Estimates for ideal, clean interfaces

ML-predicted r2SCAN+rVV10 gives an orthorhombic KCuO₂(110)/cubic ZnSe(110) junction an interface separation energy of 0.45 J m⁻².
ML-predicted r2SCAN+rVV10 predicts that Fm-3m Au(100) on Pm-3m HoRh(110) has an interface separation energy of 2.98 J m⁻².